# A fitted model's guesses for known or invented materials

ML-r²SCAN run on CTl5 (P6/mmm), neutral Tl vacancy, Tl-rich finished: formation energy of the unrelaxed defect = 0.77 eV
ML-r²SCAN run on monoclinic Al4GeO8 (C2/m), neutral O-site vacancy, O-rich conditions finished: formation energy of the unrelaxed defect = 6.6 eV